# Output of a DFT surrogate

formula; functional; remark; φBn [eV]
Hf (0001)/ML HfS₂ junction; ML-r²SCAN+rVV10 with HSE06 band edges; this method failed a lab check; 0.43
VS₂/ML HfSe₂ junction; ML-r²SCAN+rVV10 with HSE06 band edges; this method failed a lab check; 0.77